Machine-learning estimates, not calculations

ML-r2SCAN meta-GGA gives Sn$_\text{i}$ diffusion in zinc blende aluminium arsenide (q = +4) a migration barrier of 2.08 eV.

ML-predicted HSE06 hybrid DFT predicts that the niobium-sodium pair (Nb$_\text{Hf}$–Na$_\text{Hf}$) in monoclinic hafnium(IV) oxide (P2$_{1}$/c) has a pair binding energy (E$_{F}$ = E$_{v}$ + E$_{g}$/2, positive if bound) of 0.99 eV.

ML-predicted HSE06 hybrid DFT predicts that C on O's site next to F on O's site in rutile GeO2 (P42/mnm) (remark: shallow levels aren't counted) has an E(1+/3+) - E$_{VBM}$ of 1.49 eV.

ML-estimated HSE06 hybrid DFT gives the selenium-iron pair (Se$_\text{Si}$–Fe$_\text{Si}$) in diamond cubic elemental silicon (Fd$\bar{3}$m) a pair binding energy ((Fe$_\text{Si}$–Se$_\text{Si}$) (q = 0) formed from Fe$_\text{Si}$ (q = 0) + Se$_\text{Si}$ (q = 0), positive if bound) of 0.88 eV.

ML-estimated HSE06 hybrid DFT predicts that the phosphorus-lanthanum pair (P$_\text{Al}$–La$_\text{Al}$) in theta-aluminum(III) oxide (C2/m) (remark: shallow levels aren't counted) has an E(2-/0) - E$_{VBM}$ of 5.7 eV.

surrogate HSE06 hybrid DFT gives the iron-arsenic pair (Fe$_\text{Cd}$–As$_\text{Cd}$) in zinc blende cadmium(II) telluride (F$\bar{4}$3m) a pair binding energy ((As$_\text{Cd}$–Fe$_\text{Cd}$) (q = +1) formed from As$_\text{Cd}$ (q = +1) + Fe$_\text{Cd}$ (q = 0), positive if bound) of 0.17 eV.

ML-predicted HSE06 hybrid DFT predicts that the carbon-silver pair (C$_\text{i}$–Ag$_\text{Mo}$) in 2H-moly disulfide has a pair binding energy ((Ag$_\text{Mo}$–C$_\text{i}$) (q = +1) formed from Ag$_\text{Mo}$ (q = 0) + C$_\text{i}$ (q = +1), positive if bound) of 1.77 eV.

surrogate HSE06 hybrid DFT predicts that the lithium-vacancy pair (Li$_\text{i}$–Va$_\text{O}$) in beta-gallium sesquioxide has a pair binding energy ((Va$_\text{O}$–Li$_\text{i}$) (q = +3) formed from Va$_\text{O}$ (q = +2) + Li$_\text{i}$ (q = +1), positive if bound) of -0.56 eV.

ML-estimated HSE06 hybrid DFT gives Re on C's site next to Se on C's site in C (Fd-3m) a pair binding energy ((Re$_\text{C}$–Se$_\text{C}$) (q = +2) formed from Re$_\text{C}$ (q = +1) + Se$_\text{C}$ (q = +1), positive if bound) of 0.51 eV.

ML-predicted r2SCAN meta-GGA predicts that Mn$_\text{i}$ diffusion in tetragonal zirconium(IV) oxide (q = 0) has a migration barrier of 1.63 eV.

estimated HSE06 hybrid DFT predicts that the calcium-bromine pair (Ca$_\text{Ga}$–Br$_\text{N}$) in wurtzite gallium mononitride (P6$_{3}$mc) has a pair binding energy (E$_{F}$ = E$_{v}$ + E$_{g}$/2, positive if bound) of 1.2 eV.

surrogate HSE06 hybrid DFT predicts that the lithium-carbon pair (Li$_\text{i}$–C$_\text{Si}$) in low quartz (silicon(IV) oxide) has a pair binding energy ((C$_\text{Si}$–Li$_\text{i}$) (q = 0) formed from C$_\text{Si}$ (q = 0) + Li$_\text{i}$ (q = 0), positive if bound) of 1.89 eV.

surrogate HSE06 hybrid DFT predicts that Be on Zn's site next to Hf on Zn's site in wurtzite ZnO (P63mc) has a pair binding energy (neutral pair from neutral constituents, positive if bound) of 0.16 eV.

ML-predicted HSE06 hybrid DFT predicts that C on B's site next to Ga on N's site in h-BN (P63/mmc) has a pair binding energy ((C$_\text{B}$–Ga$_\text{N}$) (q = +2) formed from C$_\text{B}$ (q = +1) + Ga$_\text{N}$ (q = +1), positive if bound) of 0.64 eV.

ML-predicted r2SCAN meta-GGA gives Ru$_\text{i}$ diffusion in zinc blende ZnSe (q = +2) a migration barrier of 1.01 eV.

ML-estimated HSE06 hybrid DFT predicts that the nickel-oxygen pair (Ni$_\text{i}$–O$_\text{In}$) in bixbyite diindium trioxide (Ia$\bar{3}$) (remark: shallow levels aren't counted) has an E(1+/2+) - E$_{VBM}$ of 1.06 eV.

ML-HSE06 hybrid DFT gives the gallium-boron pair (Ga$_\text{C}$–B$_\text{C}$) in 4H-carborundum a pair binding energy (p-type limit, E$_{F}$ = E$_{v}$, positive if bound) of 1.13 eV.

ML-estimated r2SCAN meta-GGA gives interstitial vanadium diffusion in rutile tin(IV) oxide (q = +5) a migration barrier of 0.64 eV.

surrogate HSE06 hybrid DFT predicts that Li on Al's site next to P on N's site in wurtzite AlN (P63mc) has a pair binding energy (p-type limit, E$_{F}$ = E$_{v}$, positive if bound) of 5.85 eV.

ML-predicted HSE06 hybrid DFT gives vanadium on a lattice site neighboring carbon on a lattice site in germanium-I a pair binding energy (n-type limit, E$_{F}$ = E$_{c}$, positive if bound) of 0.47 eV.

ML-HSE06 hybrid DFT gives the manganese-tantalum pair (Mn$_\text{i}$–Ta$_\text{Ti}$) in anatase titanium(IV) oxide (I4$_{1}$/amd) a pair binding energy ((Ta$_\text{Ti}$–Mn$_\text{i}$) (q = +5) formed from Ta$_\text{Ti}$ (q = +1) + Mn$_\text{i}$ (q = +4), positive if bound) of -0.35 eV.

ML-HSE06 hybrid DFT predicts that the chromium-barium pair (Cr$_\text{i}$–Ba$_\text{Zr}$) in hafnium zirconate (Pc) (ordered alloy structure) has a pair binding energy (neutral pair from neutral constituents, positive if bound) of 4.78 eV.

ML-estimated HSE06 hybrid DFT gives the chlorine-phosphorus pair (Cl$_\text{i}$–P$_\text{O}$) in C-type scandium sesquioxide a pair binding energy ((P$_\text{O}$–Cl$_\text{i}$) (q = 0) formed from P$_\text{O}$ (q = -1) + Cl$_\text{i}$ (q = +1), positive if bound) of 1.56 eV.

ML-estimated HSE06 hybrid DFT gives Ge migration by the interstitial mechanism in Cu2O (Pn-3m) (cuprite, charge +4) a migration barrier of 0.94 eV.

estimated HSE06 hybrid DFT gives the phosphorus-niobium pair (P$_\text{W}$–Nb$_\text{W}$) in 2H-tungsten(IV) sulfide (P6$_{3}$/mmc) a pair binding energy ((Nb$_\text{W}$–P$_\text{W}$) (q = -1) formed from Nb$_\text{W}$ (q = -1) + P$_\text{W}$ (q = 0), positive if bound) of 0 eV.

ML-predicted HSE06 hybrid DFT predicts that the tungsten-magnesium pair (W$_\text{La}$–Mg$_\text{La}$) in hexagonal lanthanum sesquioxide (P$\bar{3}$m1) has a pair binding energy ((Mg$_\text{La}$–W$_\text{La}$) (q = -3) formed from Mg$_\text{La}$ (q = -1) + W$_\text{La}$ (q = -2), positive if bound) of 0.01 eV.

ML-HSE06 hybrid DFT gives the yttrium-tin pair (Y$_\text{Mg}$–Sn$_\text{Mg}$) in periclase (magnesium monoxide) (remark: shallow levels aren't counted) an E(1+/3+) - E$_{VBM}$ of 4.02 eV.

ML-HSE06 hybrid DFT gives the chromium-rhenium pair (Cr$_\text{i}$–Re$_\text{La}$) in rhombohedral lanthanum aluminium oxide (R$\bar{3}$c) a pair binding energy ((Re$_\text{La}$–Cr$_\text{i}$) (q = -2) formed from Re$_\text{La}$ (q = -2) + Cr$_\text{i}$ (q = 0), positive if bound) of 2.13 eV.

ML-predicted HSE06 hybrid DFT gives As migration by the vacancy mechanism in HfSiO4 (I41/amd) (zircon-type, on O's site, paired with a vacancy of O, charge +3) a migration barrier of 2.68 eV.

estimated r2SCAN meta-GGA gives Co$_\text{i}$ diffusion in ordered crystalline indium gallium zinc oxide (q = +3) a migration barrier of 1.44 eV.

ML-HSE06 hybrid DFT gives Ga migration by the interstitial mechanism in BeO (P63mc) (wurtzite, charge +1) a migration barrier of 0.86 eV.

surrogate HSE06 hybrid DFT gives the sodium-antimony pair (Na$_\text{i}$–Sb$_\text{Si}$) in zinc blende GeSi (F$\bar{4}$3m) (ordered alloy structure) a pair binding energy (E$_{F}$ = E$_{v}$ + E$_{g}$/2, positive if bound) of -0.28 eV.